# A fitted model's guesses for known or invented materials (not first-principles results)

1. Nd$_2$Zn$_5$Sn (space group Cmcm): ML-DFT (r2SCAN) ħω_p 2.92 eV
2. Mg$_4$Ta$_6$N$_{12}$S (space group I$\bar{4}$3m), lithium on the magnesium site (LiMg): ML-r²SCAN with HSE06 band edges (remark: further charges may be stable) (0/-) acceptor level above the valence band 0.33 eV
3. Os (0001) on top of Ta$_3$N$_5$ (011): ML-r²SCAN+rVV10 (remark: this method failed a lab check) work of separation 2.05 J/m^2
4. thallium formate (TlHCO$_2$) (space group Pnna), copper at an interstitial site ($\mathrm{Cu_{i}}$): ML-DD-RSH-CAM (remark: further charges may be stable) (0/-) acceptor level above the valence band 4.61 eV
5. CsCrTe (space group P4/nmm): ML-r²SCAN+rVV10 compression modulus 21.3 GPa
6. Sn$_{0.09375}$Ge$_{0.90625}$/MgSe, pseudomorphic on GaAs(110): ML-HSE06 with spin–orbit coupling (remark: this method failed a lab check) conduction-band offset (MgSe minus Ge$_{0.90625}$Sn$_{0.09375}$) 0.48 eV
7. YbGe (space group Cmcm), (010) surface: ML-DFT (r2SCAN) E$_{vac}$ − E$_F$ 2.36 eV
8. CsK$_2$Li$_3$Mo$_6$O$_{12}$ (space group P$\bar{3}$m1): ML-r²SCAN+U predicted VBM–CBM gap 2.73 eV
9. β-AlGa$_{0.5}$In$_{0.5}$O$_3$/β-Al$_{1.25}$In$_{0.25}$Ga$_{0.5}$O$_3$, pseudomorphic on β-AlIn$_{0.5}$Ga$_{0.5}$O$_3$(001): an ML model of a dielectric-dependent hybrid with spin–orbit coupling (remark: this method failed a lab check) valence-band offset (β-AlIn$_{0.5}$Ga$_{0.5}$O$_3$ minus β-Al$_{1.25}$In$_{0.25}$Ga$_{0.5}$O$_3$) 0.19 eV
10. CsTh$_6$Al$_7$Sn$_2$Ga$_9$ (space group P$\bar{6}$m2): ML-DFT (r2SCAN) G 35.2 GPa
11. Hf$_5$Ge$_3$–AlGaN$_2$ (0001) interface: ML-DFT (r2SCAN) interfacial energy per unit area (γ$_{int}$) 0.69 J/m^2
12. NbRu on amorphous HfSiO4: ML-DFT (r2SCAN) (remark: a learned potential made the glass; this method failed a lab check) effective work function (EWF) 4.25 eV
13. Lu7Cr7Sn7As3Se20 (space group P21), (201) surface: ML-r²SCAN+rVV10 valence band maximum below the vacuum level 4.64 eV
14. Ga$_{0.1875}$Al$_{0.8125}$As/Al$_{0.8125}$In$_{0.1875}$As, pseudomorphic on GaAs(001): ML-HSE06 with spin–orbit coupling (remark: this method failed a lab check) valence-band offset (Al$_{0.8125}$Ga$_{0.1875}$As minus In$_{0.1875}$Al$_{0.8125}$As) -0.08 eV
15. scandium tantalate (ScTaO$_4$) (space group P2/c), nitrogen on the oxygen site (NO): ML-r²SCAN with HSE06 band edges (remark: further charges may be stable) (+/0) donor level above the valence band 1.83 eV
16. La$_3$PtRu$_2$ (space group P4/mmm): ML-DFT (r2SCAN) formation energy per atom -0.48 eV per atom
17. CdMnSn2O7 (space group Cmcm): ML-DFT (r2SCAN) average lattice thermal conductivity κ$_L$ at 300 K without isotope scattering (Boltzmann transport equation, r2SCAN) 5.4 W/(m·K)
18. Au$_6$Si (space group P4/mmm): ML-DFT (r2SCAN) ħω_p 6.46 eV
19. Mg (0001) (P6$_3$/mmc)/TaN (100) (Fm$\bar{3}$m) interface: ML-r²SCAN+rVV10 (remark: this method failed a lab check) work of separation 1.44 J/m^2
20. a-GeO$_{1.29}$N$_{0.48}$: ML-DFT (r2SCAN) (remark: a learned potential made the glass) formation energy -1.61 eV per atom
21. Ba2PaPuO6 (space group P21/c): ML-r²SCAN+U (remark: without LO-TO splitting) maximum zone-center phonon frequency (no LO-TO splitting) 666 cm-1
22. β-Al$_{0.75}$In$_{0.5}$Ga$_{0.75}$O$_3$/β-Ga$_2$O$_3$, pseudomorphic on β-Al$_{0.25}$Ga$_{1.75}$O$_3$(010): an ML model of a dielectric-dependent hybrid with spin–orbit coupling (remark: this method failed a lab check) valence-band offset (β-Al$_{0.75}$In$_{0.5}$Ga$_{0.75}$O$_3$ minus β-Ga$_2$O$_3$) 0.08 eV
23. Al (space group C2/m), dilute Ge solute: ML-r²SCAN+rVV10 enthalpy of dissolution of the solute from its elemental form 0.65 eV
24. (001)-oriented UCuH surface (space group P4/nmm): ML-RPBE RPBE adsorption energy of H -0.22 eV
25. Sc$_3$TaN$_4$ (space group P3m1): ML-DFT (r2SCAN) G 183 GPa
26. a-(Ta$_2$O$_5$)$_{0.694}$(Al$_2$O$_3$)$_{0.108}$(ZnO)$_{0.198}$: ML-r²SCAN+rVV10 (remark: a learned potential made the glass) elastic modulus 94 GPa
27. a-(Ta$_2$O$_5$)$_{0.212}$(SiO$_2$)$_{0.4}$(MgO)$_{0.303}$(TiO$_2$)$_{0.085}$: an ML model of a learned potential volumetric mass density 4.59 g/cm3
28. Ia-3 AgSbF6(100) on Aea2 Si2CN4(100): ML-r²SCAN+rVV10 with HSE06 band edges valence-band offset (AgSbF$_6$ minus Si$_2$CN$_4$) -1.00 eV
29. ZrSeF2 (space group Pnma): ML-rev-vdW-DF2 predicted VBM–CBM gap 1.66 eV
30. La3AgO5 (space group Pnma): ML-DFT (r2SCAN) G 31.2 GPa
31. ZnNb$_3$ (space group Fm$\bar{3}$m): ML-DFT (r2SCAN) formation energy per atom 0.03 eV per atom
32. Ca$_3$Ir$_7$Rh$_2$ (space group R$\bar{3}$m): ML-DFT (r2SCAN) (remark: without LO-TO splitting) maximum zone-center phonon frequency (no LO-TO splitting) 276 cm-1